Estimates for ideal, clean interfaces

Compound, Theory, Remark, Work of separation per unit area [J m-2]
Pd(110) [Fm3̄m] on Rb₂P₃(111) [Fmmm], ML-estimated r2SCAN+rVV10, this method failed a lab check: work of separation, 2.02
Zr(0001) [P6₃/mmc] on Hf₃Si₂(110) [P4/mbm], ML-estimated r2SCAN+rVV10, -, 3.94